Estimates for ideal, clean interfaces

| compound | functional | work of separation [J/m²] |
|---|---|---|
| ScS (100) on top of HfB₁₂ (111) | ML-predicted r2SCAN+rVV10 | 3.22 |
| WN (101̄0) on top of VIr₃ (100) | ML-predicted r2SCAN+rVV10 | 3.5 |